Approximate values: calculated results with some random noise added.

Using approximate HSE06 hybrid DFT, we find that the metastable (0/−) CTL below the CBM for the Nb-Ba pair (NbHf–BaHf) in monoclinic HfO<sub>2</sub> is about 4.48 eV.
Entry for the In-As pair (InGe–AsGe) in Ge: approximate r2SCAN meta-GGA ΔE relative to the closest pair (lowest found, q = 0, d = 4.01 Å) = 0.42 eV.
Approximate HSE06+SOC | As_Si in the film at the a-Ti<sub>0.50</sub>Si<sub>0.50</sub>/Si interface (sample 4, site 1, neighbors: 1 Ti, 3 Si) | change in n-type Schottky barrier height | 0.1 eV
At the approximate HSE06 hybrid DFT level, the (3+/0) CTL above the VBM for the Nb-N pair (NbHf–NO) in monoclinic HfO<sub>2</sub> is about 1.39 eV.
With approximate LDA (VASP, on a learned potential's structure, mesh ang: 32), the segregation energy per defect for a Σ5(210) Rh GB with C_i at site 1 is about -0.7 eV.
In this work, the E<sub>b</sub> (positive means attraction) for Fermi level at the conduction band minimum for Zr on In's site next to interstitial F in bixbyite In2O3 (Ia-3) (remark: F_i can rearrange into a lower defect) at the approximate HSE06 hybrid DFT level is about 1.40 eV.
The approximate r2SCAN meta-GGA result for the Q<sub>d</sub> of V<sub>Ni</sub>-mediated Co<sub>Ni</sub> diffusion in Ni is 3.02 eV.
Applied to the a-Ti<sub>0.50</sub>(Si,Ge)0.50/Si<sub>0.5</sub>Ge<sub>0.5</sub> interface with S replacing Si in the amorphous film (site 1, neighboring 3 Ge and 1 Si, wide sample 6), approximate r²SCAN (VASP, unrelaxed, cutoff ev: 500, datasets: semicore) gives the change in n-type Schottky barrier height as about -0.34 eV.
At the approximate r²SCAN with HSE06 band edges level, the Φ<sub>Bp</sub> for a crystalline Ta electrode on a-Al<sub>2</sub>O<sub>3</sub> (remark: a learned potential made the glass; doubtful) is about 3.84 eV.
The approximate HSE06 hybrid DFT prediction for the (2+/0) CTL above the VBM of the vacancy-F pair (VN–FO) in sinoite (N<sub>2</sub>OSi<sub>2</sub>) (remark: F_O–v_N(0) can rearrange into a lower defect; F_O–v_N can rearrange into a lower defect) is about 2.7 eV.
